Task: estimate the ML-DFT-r2SCAN result for barium metavanadate (BaV<sub>2</sub>O<sub>6</sub>) (F222).
Answer: electron density of states mass 7 m_e